Machine-learned estimates follow: all values approximate what the named method would give, and none is a calculation or measurement. Some random noise has been added.

For the platinum(111)/rutile-structured titanium dioxide (110) boundary decorated with 11.8 atoms of O per square nanometre (remark: this method failed a lab check: a work of adhesion's change between two substrates), the interfacial work of separation (both surfaces relaxed, impurity retained by the one that binds it more strongly) at the ML-predicted r2SCAN+rVV10 level of theory is 0.66 J m⁻².
With ML-predicted DFT-r2SCAN, the energy of segregation (dopant at the optimal interface site minus dopant in the semiconductor) for one N atom in an interstitial position sitting between the zirconium disilicide (C49) film and the germanium(110) surface (remark: an idealized interface) is about -2.71 eV.
We report the ML-predicted r2SCAN+rVV10 relaxed work of separation (cost per unit area of detaching the film, with the impurity on the more favourable face) for tin(100) bonded to pentamolybdenum trisilicide (101) with F at a dose of 1.3e15 cm^-2 in between (remark: this method has passed no lab check, and failed one on pairs that react) as about 0.5 J m⁻².
The ML-predicted DFT-HSE06 result for the complex binding energy (neutral defects, energy cost of separating the pair) of Sb on O's site next to interstitial Ti in wurtzite ZnO (P63mc) is 1.8 eV.
Next is a Nb substitutional on Si adjacent to F in an interstitial position (Nb_Si–F_i) in zinc-blende GeSi (ordered mixed crystal), where ML-predicted DFT-HSE06 puts the E_bind (energy cost of separating the pair) for neutral pair from neutral constituents at 2.42 eV.
For reference, the ML-predicted DFT-r2SCAN best-site segregation energy for substitutional B at the interface between TaNi₂ and silicon(111) (remark: an idealized interface) is about -0.6 eV.
The value we adopt for the ML-predicted DFT-r2SCAN segregation energy per atom (most stable interface position minus a position inside the semiconductor) of one Co atom in an interstitial position at the silicon(001) face beneath a layer of Ni₄B₃ (remark: an idealized interface) is about -2.72 eV.
Property: work of separation after relaxation; system: the Al₃Sc(111)/tantalum hemicarbide (0001) boundary decorated with 5.5 atoms/nm² of H (remark: this method has passed no lab check, and failed one on pairs that react); ML-predicted r2SCAN+rVV10 value: 3.1 J m⁻².
The Eb (energy cost of separating the pair) for neutral defects for chlorine replacing oxygen complexed with an interstitial nitrogen atom (Cl_O–N_i) in anatase (TiO2), according to ML-predicted DFT-HSE06, is about 1.88 eV.
Checked the ML-predicted DFT-HSE06 incremental binding energy (separate cluster and interstitial minus the combined complex, all neutral) for one vanadium atom in an interstitial position held at a vacancy with two Al on neighbouring lattice sites in diamond cubic silicon (Fd-3m, #227) and got about 2.4 eV.
